Machine-learning estimates, not calculations

rhombohedral CuRhO2(11-20) covered by trigonal TiSe2(0001) was studied in ML-predicted r2SCAN+rVV10 (remark: this method failed a lab check: work of separation), where its ideal work of separation equals 0.88 J m⁻².
Within ML-predicted r2SCAN+rVV10, Fm-3m LuS(100) on R-3m Sb2Te3(0001) (remark: this method failed a lab check: work of separation) is found to have an ideal work of separation of 0.95 J m⁻².
face-centered cubic Ni(110) covered by orthorhombic PtGe(001) was studied in ML-predicted r2SCAN+rVV10, where its ideal work of separation equals 3.38 J m⁻².
Within ML-predicted r2SCAN+rVV10, I4/m Nb5Te4(110) on P63mc MgTe(10-10) (remark: this method failed a lab check: work of separation) is found to have an ideal work of separation of 0.59 J m⁻².
I4/mcm TiSb2(112) on P3221 SiO2(10-10) was studied in ML-predicted r2SCAN+rVV10 (remark: this method failed a lab check: work of separation), where its ideal work of separation equals 2.25 J m⁻².
Within ML-predicted r2SCAN+rVV10, cubic CoAl(111) covered by hexagonal NiAs(10-10) is found to have an ideal work of separation of 3.31 J m⁻².
Within ML-predicted r2SCAN+rVV10, B2 TiRe(100) covered by tetragonal TiGa3(001) is found to have an ideal work of separation of 4.65 J m⁻².
cubic MgAu(110) covered by rhombohedral B13C2(01-12) was studied in ML-predicted r2SCAN+rVV10, where its ideal work of separation equals 2.36 J m⁻².